Surrogate-model predictions

ML-predicted DFT-HSE06 predicts that Cl on O's site next to Nb on Zr's site in monoclinic ZrO2 (P21/c) (remark: shallow levels aren't counted) has a transition level ε(4+/2+) measured from the VBM of 0.39 eV.